Estimated by a model fitted to DFT

Task: estimate the estimated r²SCAN+rVV10 result for F-43m GaAs(110) on Pm-3m CsCl(100).
Answer: ideal work of separation 0.52 J/m²

Q: What does estimated r²SCAN+rVV10 give for the hexagonal Mo2GaC(0001)/cubic TiRu(110) interface?
A: The ideal work of separation is 5.36 J/m².

Task: estimate the estimated r²SCAN+rVV10 result for the hexagonal Zr(10-11)/cubic ZnSe(110) interface (remark: this method failed a lab check: work of separation).
Answer: ideal work of separation 2.24 J/m²

Q: What does estimated r²SCAN+rVV10 give for the tetragonal Nb4N5(001)/tetragonal TaTe4(100) interface?
A: The ideal work of separation is 0.94 J/m².

Q: What does estimated r²SCAN+rVV10 give for P4/nmm ZrSiSe(001) on P42/mnm MgTa2O6(101) (remark: this method failed a lab check: work of separation)?
A: The ideal work of separation is 0.34 J/m².

Task: estimate the estimated r²SCAN+rVV10 result for the matlockite-type BaHBr(001)/hexagonal BeO(10-10) interface.
Answer: ideal work of separation 0.6 J/m²

Q: What does estimated r²SCAN+rVV10 give for the NaCl-type InTe(111)/tetragonal Rb2CaH4(001) interface (remark: this method failed a lab check: work of separation)?
A: The ideal work of separation is 0.25 J/m².

Q: What does estimated r²SCAN+rVV10 give for RuAl(110) on RhSi(001) (FeSi structure) (remark: this method has passed no lab check, and failed one on pairs that react)?
A: The ideal work of separation is 3.62 J/m².

Task: estimate the estimated r²SCAN+rVV10 result for Pt(001) in contact with B-ended aluminium diboride-type YB2(0001) (remark: this method has passed no lab check, and failed one on pairs that react).
Answer: ideal work of separation 5.29 J/m²

Q: What does estimated r²SCAN+rVV10 give for Fddd TiSi2(001) on Pm-3m MgAg(111)?
A: The ideal work of separation is 2.17 J/m².

Q: What does estimated r²SCAN+rVV10 give for Cu(111) in contact with scheelite-type BaWO4(101) (remark: this method failed a lab check: a work of adhesion's change between two substrates)?
A: The ideal work of separation is 0.5 J/m².

Task: estimate the estimated r²SCAN+rVV10 result for the monoclinic ZnSiO3(100)/ilmenite-type CaSnO3(0001) interface.
Answer: ideal work of separation 1.72 J/m²

Q: What does estimated r²SCAN+rVV10 give for the pyrite-type PdSb2(110)/WC-type ZrTe(10-11) interface?
A: The ideal work of separation is 2.18 J/m².

Q: What does estimated r²SCAN+rVV10 give for the orthorhombic Cu2SnTe3(010)/monoclinic HgCdO2(11-1) interface (remark: this method failed a lab check: work of separation)?
A: The ideal work of separation is 0.51 J/m².

Q: What does estimated r²SCAN+rVV10 give for the face-centered cubic Ag(110)/TaN(10-10) [P-6m2] interface?
A: The ideal work of separation is 1.53 J/m².

Q: What does estimated r²SCAN+rVV10 give for the CaFe2O4-type SrY2O4(100)/monoclinic Zn2V2O7(110) interface?
A: The ideal work of separation is 0.93 J/m².

Q: What does estimated r²SCAN+rVV10 give for the orthorhombic PtSi(101)/orthorhombic BaBr2(001) interface (remark: this method failed a lab check: work of separation)?
A: The ideal work of separation is 0.58 J/m².

Q: What does estimated r²SCAN+rVV10 give for the orthorhombic RuP2(010)/monoclinic HfZrO4(102) [ferroelectric hafnia (210)] interface?
A: The ideal work of separation is 1.19 J/m².

Q: What does estimated r²SCAN+rVV10 give for Im-3m Nb(110) on Cmcm Nb2B3(010)?
A: The ideal work of separation is 4.12 J/m².

Task: estimate the estimated r²SCAN+rVV10 result for the cubic PbSe(110)/chalcopyrite CuAlTe2(001) interface.
Answer: ideal work of separation 0.43 J/m²

Q: What does estimated r²SCAN+rVV10 give for the fluorite-type PtIn2(111)/α-Ti3AlC2(0001) interface?
A: The ideal work of separation is 2.92 J/m².

Task: estimate the estimated r²SCAN+rVV10 result for the cubic MgS(100)/rhombohedral BaSiF6(11-20) interface.
Answer: ideal work of separation 0.31 J/m²

Q: What does estimated r²SCAN+rVV10 give for Fm-3m Al(110) on Pnma ScAlO3(100) (remark: this method failed a lab check: work of separation)?
A: The ideal work of separation is 1.66 J/m².

Q: What does estimated r²SCAN+rVV10 give for the NaCl-type InTe(110)/cubic TaC(100) interface?
A: The ideal work of separation is 1.1 J/m².

Task: estimate the estimated r²SCAN+rVV10 result for the cubic Ir3Ge7(100)/inverse perovskite Ti3InN(110) interface.
Answer: ideal work of separation 4.17 J/m²

Q: What does estimated r²SCAN+rVV10 give for Rh(111) in contact with N-ended ε-Fe2N-type Ta2N(0001) (remark: this method has passed no lab check, and failed one on pairs that react)?
A: The ideal work of separation is 2.85 J/m².

Task: estimate the estimated r²SCAN+rVV10 result for Fm-3m Li2O(111) on P63mc ZnS(10-10) [4H polytype].
Answer: ideal work of separation 0.51 J/m²

Q: What does estimated r²SCAN+rVV10 give for V(110) in contact with Fe2P-type Pd2Si(0001) (remark: this method has passed no lab check, and failed one on pairs that react)?
A: The ideal work of separation is 3.96 J/m².

Q: What does estimated r²SCAN+rVV10 give for the face-centered cubic Rh(100)/rhombohedral RbLuS2(10-11) interface (remark: this method failed a lab check: work of separation)?
A: The ideal work of separation is 1.48 J/m².

Task: estimate the estimated r²SCAN+rVV10 result for the rhombohedral PdCoO2(01-12)/tetragonal BaTiO3(110) interface (remark: this method failed a lab check: work of separation).
Answer: ideal work of separation 0.98 J/m²

Task: estimate the estimated r²SCAN+rVV10 result for the α-Co2Si(001)/monoclinic Pt6Si5(001) interface.
Answer: ideal work of separation 3.62 J/m²

Task: estimate the estimated r²SCAN+rVV10 result for the cubic Cu3TaS4(110)/cubic SrTiO3(110) interface.
Answer: ideal work of separation 0.88 J/m²